Estimated by a model fitted to DFT

At the ML-predicted r2SCAN+rVV10 level, rhombohedral LaAlO$_3$(01$\bar{1}$2) grown on SrTiO$_3$(100) shows a work of separation of 2.12 J/m².
At the ML-predicted r2SCAN+rVV10 level, MgAu(111) grown on Th(111) shows a work of separation of 2.48 J/m².
According to ML-predicted r2SCAN+rVV10, V$_5$Si$_3$(101) grown on LuMg(111) has a work of separation of 3.3 J/m².
At the ML-predicted r2SCAN+rVV10 level, Rh(111) grown on RuSi(110) (remark: this method failed a lab check: work of separation) shows a work of separation of 4.46 J/m².
According to ML-predicted r2SCAN+rVV10, VRh$_3$(100) grown on Ag(111) has a work of separation of 3.17 J/m².
At the ML-predicted r2SCAN+rVV10 level, SrMg(110) grown on YFeO$_3$(100) (remark: this method failed a lab check: work of separation) shows a work of separation of 1.97 J/m².
At the ML-predicted r2SCAN+rVV10 level, hexagonal Co(0001) grown on NaO(0001) (remark: this method failed a lab check: work of separation) shows a work of separation of 1.66 J/m².
According to ML-predicted r2SCAN+rVV10, C2/m TaSb2(10-1) on Cmc21 Mg2PN3(100) (remark: this method failed a lab check: work of separation) has a work of separation of 0.57 J/m².
According to ML-predicted r2SCAN+rVV10, CuAlSe$_2$(101) grown on rhombohedral GeTe(11$\bar{2}$0) has a work of separation of 0.62 J/m².
According to ML-predicted r2SCAN+rVV10, Nb$_3$Si$_2$(110) grown on SrTe(100) (remark: this method failed a lab check: work of separation) has a work of separation of 1.07 J/m².
At the ML-predicted r2SCAN+rVV10 level, TmTl(111) grown on hexagonal C(0001) shows a work of separation of 1.05 J/m².
At the ML-predicted r2SCAN+rVV10 level, Cu$_2$MgSiS$_4$(010) grown on Li$_2$CeP$_2$(0001) shows a work of separation of 0.45 J/m².
At the ML-predicted r2SCAN+rVV10 level, MgAu(100) grown on Rb$_2$S$_5$(001) (remark: this method failed a lab check: work of separation) shows a work of separation of 1.87 J/m².
At the ML-predicted r2SCAN+rVV10 level, Ga(010) on OsB2(110) (ruthenium diboride structure) (remark: this method has passed no lab check, and failed one on pairs that react) shows a work of separation of 2.52 J/m².
According to ML-predicted r2SCAN+rVV10, ThO$_2$(111) covered by Y(0001) (remark: this method failed a lab check: a work of adhesion's change between two substrates) has a work of separation of 1.37 J/m².
At the ML-predicted r2SCAN+rVV10 level, LaSF(001) grown on orthorhombic SrZrO$_3$(010) shows a work of separation of 1.2 J/m².
At the ML-predicted r2SCAN+rVV10 level, FeB(110) grown on Pt(111) shows a work of separation of 4.29 J/m².
At the ML-predicted r2SCAN+rVV10 level, Pnma MoGe2(001) on P4/mbm Mo3B2(110) shows a work of separation of 4.45 J/m².
At the ML-predicted r2SCAN+rVV10 level, HfSi$_2$(010) grown on Po(100) shows a work of separation of 1.82 J/m².
According to ML-predicted r2SCAN+rVV10, Zr(0001) grown on V$_3$Sn(111) has a work of separation of 4.03 J/m².
According to ML-predicted r2SCAN+rVV10, P213 PtAl(110) on R-3m PtCoO2(0001) has a work of separation of 4.94 J/m².
According to ML-predicted r2SCAN+rVV10, Cu$_2$ZnSnS$_4$(001) grown on Cu$_3$TaS$_4$(100) has a work of separation of 1.24 J/m².
According to ML-predicted r2SCAN+rVV10, VB$_2$(10$\bar{1}$1) grown on In$_2$O$_3$(110) (remark: this method failed a lab check: work of separation) has a work of separation of 1.81 J/m².
According to ML-predicted r2SCAN+rVV10, Mg(0001) on SrO(110) (rock salt structure) (remark: this method failed a lab check: a work of adhesion's change between two substrates) has a work of separation of 1.34 J/m².
At the ML-predicted r2SCAN+rVV10 level, BP(110) grown on LaGaO$_3$(001) shows a work of separation of 1.66 J/m².
According to ML-predicted r2SCAN+rVV10, Fm-3m Ca(110) on P4/nmm TmOI(001) (remark: this method failed a lab check: work of separation) has a work of separation of 0.86 J/m².
At the ML-predicted r2SCAN+rVV10 level, Ni$_3$S$_2$(01$\bar{1}$2) grown on Si(100) (remark: this method failed a lab check: work of separation) shows a work of separation of 2.76 J/m².
At the ML-predicted r2SCAN+rVV10 level, Nb(100) grown on Pd(110) shows a work of separation of 4.93 J/m².
At the ML-predicted r2SCAN+rVV10 level, BaBiO$_3$(111) grown on MgRh$_2$O$_4$(110) shows a work of separation of 2.27 J/m².
At the ML-predicted r2SCAN+rVV10 level, tetragonal YSi$_2$(001) grown on SrMoO$_4$(001) (remark: this method failed a lab check: work of separation) shows a work of separation of 0.53 J/m².
At the ML-predicted r2SCAN+rVV10 level, Ti$_5$Si$_4$(100) grown on CaIn$_2$P$_2$(0001) (remark: this method failed a lab check: work of separation) shows a work of separation of 2.28 J/m².
According to ML-predicted r2SCAN+rVV10, Cmcm TiSi2(021) on C2/m Sc2Si2O7(110) (remark: this method failed a lab check: work of separation) has a work of separation of 0.64 J/m².